| Compound | Symmetry | Method | Theoretical density [g/cc] |
|---|---|---|---|
| Y2PdAg | P21/m, #11 | ML-r2SCAN meta-GGA | 6.94 |
| CsP3At9 | P6/mmm | ML-r2SCAN+U | 5.99 |
| Zr6Pb2C5 | P-3m1 | ML-r2SCAN meta-GGA | 7.95 |
| Ta3Mn4P4O2 | I4/mmm, #139 | ML-r2SCAN meta-GGA | 8.50 |